Surrogate-model predictions

| Compound | Symmetry | System | Method | Result |
|---|---|---|---|---|
| monoclinic hafnium oxide | - | S–Be defect pair (S_O–Beᵢ) | ML-estimated HSE06 | binding energy of the complex (isolated defects minus complex) for S_O⁺⁴ + Beᵢ⁺² -> (S_O–Beᵢ)⁺⁶ -1.35 eV |
| zinc-blende SiGe | - | S–Cr defect pair (S_Ge–Crᵢ), ordered alloy phase | ML-HSE06 | binding energy of the complex (isolated defects minus complex) for S_Ge⁺¹ + Crᵢ⁺¹ -> (S_Ge–Crᵢ)⁺² 0.7 eV |
| silicon-I | - | Se–F defect pair (Se_Si–Fᵢ) | surrogate HSE06 | binding energy of the complex (isolated defects minus complex) for Se_Si⁰ + Fᵢ⁺¹ -> (Se_Si–Fᵢ)⁺¹ 1.49 eV |
| beta-silicon nitride | P6₃/m | Sn–Sn defect pair (Sn_Si–Sn_Si) | ML-predicted HSE06 | binding energy of the complex (isolated defects minus complex) for Sn_Si⁻² + Sn_Si⁰ -> (Sn_Si–Sn_Si)⁻² 0.15 eV |
| hafnon (hafnium silicate) | - | Co–Na defect pair (Coᵢ–Naᵢ) | estimated HSE06 | binding energy of the complex (isolated defects minus complex) for neutral pair from neutral constituents 1.77 eV |
| IGZO | P2/m | Ti–Cr defect pair (Ti_Zn–Crᵢ), ordered alloy phase | estimated HSE06 | binding energy of the complex (isolated defects minus complex) for Ti_Zn⁺² + Crᵢ⁰ -> (Ti_Zn–Crᵢ)⁺² 0.24 eV |
| monoclinic ZrO2 | P21/c | interstitial H next to interstitial Ni | estimated HSE06 | binding energy of the complex (isolated defects minus complex) for neutral pair from neutral constituents 1.04 eV |
| 2H-tungsten diselenide | - | Li–Nb defect pair (Li_W–Nb_W) | ML-estimated HSE06 | binding energy of the complex (isolated defects minus complex) for Li_W⁻¹ + Nb_W⁻¹ -> (Li_W–Nb_W)⁻² -0.11 eV |
| CuAu-I ordered InGaAs₂ | P4̄m2 | Ni interstitial defect adjacent to a vanadium interstitial defect, ordered alloy phase | ML-HSE06 | binding energy of the complex (isolated defects minus complex) for neutral pair from neutral constituents 0.35 eV |
| quartz (silica) | P3₂21 | I–Li defect pair (I_O–Liᵢ) | estimated HSE06 | binding energy of the complex (isolated defects minus complex) for I_O⁰ + Liᵢ⁺¹ -> (I_O–Liᵢ)⁺¹ 0.42 eV |
| wurtzite gallium nitride | - | Lu–Sn defect pair (Lu_Ga–Sn_Ga) | surrogate HSE06 | binding energy of the complex (isolated defects minus complex) for Lu_Ga⁰ + Sn_Ga⁺¹ -> (Lu_Ga–Sn_Ga)⁺¹ -0.03 eV |
| tetragonal germanium dioxide | - | Sr–F defect pair (Sr_Ge–Fᵢ) | ML-estimated HSE06 | binding energy of the complex (isolated defects minus complex) for neutral pair from neutral constituents 1.55 eV |
| cubic diamond (carbon) | - | Sb–Sn defect pair (Sb_C–Sn_C) | ML-predicted HSE06 | binding energy of the complex (isolated defects minus complex) for Sb_C⁺¹ + Sn_C⁰ + h⁺ -> (Sb_C–Sn_C)⁺² -3.04 eV |
| wurtzite AlN | P63mc | C on Al's site next to Ga on Al's site | ML-predicted HSE06 | binding energy of the complex (isolated defects minus complex) for neutral pair from neutral constituents 0.14 eV |
| anatase TiO2 | I41/amd | Cl on O's site next to a vacancy of O | surrogate HSE06 | binding energy of the complex (isolated defects minus complex) for Fermi level at the host's own trapped hole's level -1.15 eV |
| MgO | Fm-3m | Sn on Mg's site next to a vacancy of O | estimated HSE06 | binding energy of the complex (isolated defects minus complex) for Sn_Mg⁺¹ + Va_O⁰ -> (Sn_Mg–Va_O)⁺¹ 1.72 eV |